{"formula": "rubidium oxide (RbO2)", "sg": "Immm", "xc": "ML-HSE06 hybrid DFT", "ion-clamped dielectric constant": 2.27}
{"formula": "interface of β-(Al0.75In0.25)2O3 with β-Ga2O3 on β-Al0.5In0.5GaO3(010)", "xc": "an ML model of a dielectric-dependent hybrid + SOC", "remark": "this method failed a lab check", "conduction-band offset (β-Ga2O3 minus β-Al1.5In0.5O3) [eV]": -0.86}
{"formula": "YAg on O-terminated diamond(001)", "xc": "ML-r2SCAN with HSE06 band edges", "remark": "this method failed a lab check", "Schottky barrier Φ_n [eV]": 4.14}
{"formula": "amorphous Si89Mg11 oxide", "xc": "ML-r2SCAN+rVV10", "remark": "a learned potential made the glass", "gravimetric density [g cm⁻³]": 2.30}
{"formula": "VIr3/GaN (0001) Schottky contact", "xc": "ML-r2SCAN meta-GGA", "interfacial energy [J/m2]": 1.91}
{"formula": "Sc-Zn-Ga compound Sc2ZnGa9", "sg": "P4/mmm", "xc": "ML-r2SCAN meta-GGA", "incompressibility [GPa]": 78}
{"formula": "amorphous SiO2/HfO2 gate stack with 50% Ag–50% Ge oxide dipole layer", "xc": "ML-r2SCAN meta-GGA", "remark": "a learned potential made the glass; this method failed a lab check; the HfO2 is largely crystalline", "change in threshold voltage [V]": -0.710}
{"formula": "Ba8Ca4Bi3Sb3Au6", "sg": "P21/m", "case": "(100) surface", "xc": "ML-r2SCAN+rVV10", "surface energy γ [J/m2]": 0.62}
{"formula": "amorphous La56Si38Y6 oxide", "xc": "ML-r2SCAN meta-GGA", "remark": "a learned potential made the glass", "energy of formation [eV per atom]": -3.47}
{"formula": "Hf-Ir-Ni compound HfIrNi5", "sg": "P4/mmm", "case": "(112) face", "xc": "ML-r2SCAN meta-GGA", "surface energy γ [J/m2]": 2.26}
{"formula": "LaYGePo3", "sg": "Cmcm", "xc": "an ML model of an optimally tuned hybrid with spin-orbit coupling", "predicted bandgap energy [eV]": 0.45}
{"formula": "Sc4Ga9H4Pt3", "sg": "C2/m", "xc": "ML-r2SCAN meta-GGA", "predicted bandgap energy [eV]": 0.00}